Values estimated by a neural network for known or invented materials (not calculations):

1. Cu2CdSiSe4(010) deposited on InP(111)B, fit 2: ML-r2SCAN+rVV10 with HSE06 band edges valence offset (film less substrate) -0.52 eV
2. rhombohedral MoS2(0001) deposited on SiC(111)A (F-43m), fit 3: ML-r2SCAN+rVV10 with HSE06 band edges valence offset (film less substrate) 0.63 eV
3. Pnnm RuSb2(010) on I-42d CuGaSe2(101): ML-r2SCAN+rVV10 with HSE06 band edges valence offset (film less substrate) 0.12 eV
4. MgI2(0001) deposited on Cu3VSe4(110): ML-r2SCAN+rVV10 with HSE06 band edges valence offset (film less substrate) -2.40 eV
5. I4/mmm CsAuCl3(112) on P41212 TeO2(110): ML-r2SCAN+rVV10 with HSE06 band edges valence offset (film less substrate) 0.28 eV
6. SrSe(100) deposited on Cu2CdGeSe4(001): ML-r2SCAN+rVV10 with HSE06 band edges valence offset (film less substrate) -0.58 eV
7. F-43m BeS(110) on Fm-3m K2O(110): ML-r2SCAN+rVV10 with HSE06 band edges valence offset (film less substrate) -0.73 eV
8. P42/mnm MgF2(100) on Ia-3 In2O3(110): ML-r2SCAN+rVV10 with HSE06 band edges valence offset (film less substrate) -3.13 eV
9. P-3m1 BaMg2Sb2(10-11) on F-43m FeAs(111)A, fit 2: ML-r2SCAN+rVV10 with HSE06 band edges valence offset (film less substrate) 0.22 eV
10. Sr3BiN(110) deposited on TiPtSn(110): ML-r2SCAN+rVV10 with HSE06 band edges valence offset (film less substrate) 0.05 eV
11. Pmc21 AlInN2(100) [wurtzite (11-20)] on Fd-3m Si(100): ML-r2SCAN+rVV10 with HSE06 band edges valence offset (film less substrate) -1.60 eV
12. CsH(110) deposited on Ba3P4(110): ML-r2SCAN+rVV10 with HSE06 band edges valence offset (film less substrate) -1.30 eV
13. SrZn2P2(0001) deposited on RbYS2(0001): ML-r2SCAN+rVV10 with HSE06 band edges valence offset (film less substrate) -0.94 eV
14. BeO(10-10) deposited on MgTi2O5(110): ML-r2SCAN+rVV10 with HSE06 band edges valence offset (film less substrate) 0.02 eV
15. KMgF3(100) deposited on ZnSe(110): ML-r2SCAN+rVV10 with HSE06 band edges valence offset (film less substrate) -3.69 eV
16. Li2ZrF6(10-10) deposited on CaWO4(001): ML-r2SCAN+rVV10 with HSE06 band edges valence offset (film less substrate) -2.35 eV